Surrogate-model predictions

1. BN (F-43m), C on N's site next to Zr on B's site: ML-estimated HSE06 binding energy (positive if they attract) (C_N(-1) + Zr_B(+1) → C_N–Zr_B(0)) 0.85 eV
2. monoclinic ZrO2 (P21/c), La on Zr's site next to a vacancy of Zr: surrogate HSE06 (remark: shallow levels aren't counted) transition level above valence band (-1/-3) 2.13 eV
3. c-silicon, As_Si–Cu_i center: ML-estimated HSE06 binding energy (positive if they attract) (As_Si(+1) + Cu_i(+1) → As_Si–Cu_i(+2)) -0.42 eV
4. beta-silicon nitride (P6_3/m), Hf_Si–V_Si center: surrogate HSE06 binding energy (positive if they attract) (Hf_Si(0) + v_Si(0) + h⁺ → Hf_Si–v_Si(+1)) 1.46 eV
5. sinoite (disilicon dinitride oxide), Be_Si–C_i center: surrogate HSE06 (remark: shallow levels aren't counted) transition level above valence band (-2/-4) 5.72 eV
6. HfZrO4 (Pc), In on Zr's site next to a vacancy of Zr, an ordered alloy: ML-HSE06 (remark: shallow levels aren't counted) transition level above valence band (0/-1) 1.08 eV
7. 4H-silicon carbide, arsenic dopant on a silicon site next to a vanadium dopant on a carbon site: estimated HSE06 (remark: shallow levels aren't counted) transition level above valence band (+2/+1) 1.25 eV
8. bixbyite In2O3 (Ia-3), K on In's site next to Li on In's site: surrogate HSE06 binding energy (positive if they attract) (Fermi level at the host's own trapped hole's level) 1.67 eV
9. rutile stannic oxide (P4_2/mnm), Mg_Sn–Na_i center: surrogate HSE06 binding energy (positive if they attract) (Mg_Sn(-2) + Na_i(+1) → Mg_Sn–Na_i(-1)) 1.34 eV
10. zinc-blende InP (F-43m), Be on In's site next to Ta on In's site: estimated HSE06 (remark: shallow levels aren't counted) transition level above valence band (+1/0) 1.23 eV
11. tetragonal SrTiO3 (I4/mcm), interstitial Fe next to interstitial H: surrogate HSE06 binding energy (positive if they attract) (Fe_i(+2) + H_i(+1) → Fe_i–H_i(+3)) 0.06 eV
12. ZrSiO4 (I41/amd), Ca on Zr's site next to Ta on Si's site: estimated HSE06 binding energy (positive if they attract) (between neutral defects) 4.93 eV